Ba₃CoO₈TiZr (space group Pca2₁) by ML-r2SCAN+U → modulus of elasticity in shear 67 GPa
Ni with Au in solid solution (850 K) by ML-r2SCAN meta-GGA → free energy of solute segregation to grain boundaries -0.59 eV
Hf7Pt8AlGe8 (space group F-43m) by ML-r2SCAN meta-GGA → bulk elastic modulus 159 GPa
AuPt₂Sc₄(0001) (space group R-3m) by ML-RPBE → RPBE adsorption energy of Cl -2.30 eV
AgNbS₄Tl₂(100) (space group Fddd) by ML-r2SCAN+rVV10 → surface energy γ 0.25 J/m2
monolayer Sb2Te3 on NbC(100) by ML-r2SCAN+rVV10 → rigid work of separation 0.68 J/m2
BiLuPd(110) (space group F-43m) by ML-r2SCAN meta-GGA → E_vac − E_F 3.70 eV
Ge₃Pa (space group Pm-3m) by ML-r2SCAN meta-GGA → average linear thermal expansion coefficient at room temperature 14.8 10⁻⁶/K
non-crystalline 89SiO₂·7WO₃·4SnO₂ by ML-r2SCAN+rVV10 (remark: a learned potential made the glass) → Young's modulus E 63 GPa
ordered Ba₀.₅Ca₂.₅Ga₆Si (space group P4/mmm) by ML-r2SCAN meta-GGA → modulus of elasticity in shear 32.4 GPa
LaSc₀.₇₅Al₀.₂₅O₃/NaSbO₃ heterojunction, coherently strained to (001)-oriented Ba₀.₅Pb₀.₅TiO₃ by an ML model of a dielectric-dependent hybrid + spin-orbit coupling (remark: this method failed a lab check) → VBO (LaAl₀.₂₅Sc₀.₇₅O₃ relative to NaSbO₃) 0.63 eV
Mg₀.₉₃₇₅Hg₀.₀₆₂₅Te/Mg₀.₅₆₂₅Cd₀.₄₃₇₅Te heterojunction, coherently strained to (001)-oriented GaSb by ML-HSE06 + spin-orbit coupling (remark: this method failed a lab check) → CBO (Cd₀.₄₃₇₅Mg₀.₅₆₂₅Te relative to Hg₀.₀₆₂₅Mg₀.₉₃₇₅Te) -0.26 eV
YCo₅(0001) contact on Bi₂Al₄O₉(010) by ML-r2SCAN+rVV10 with HSE06 band edges (remark: this method failed a lab check) → Φ_Bn 0.90 eV
non-crystalline As₂₂S₇₈ by ML-r2SCAN+D3 (remark: a learned potential made the glass) → energy of formation (E_form) 0.01 eV/atom
Lu₂O₃(110) on BaCu₂O₂(001) by ML-r2SCAN+rVV10 (remark: this method failed a lab check) → W_sep 1.72 J/m2
Fe4Ir3Pd (space group Pmmm), (001) surface by ML-r2SCAN meta-GGA → surface energy γ 2.31 J/m2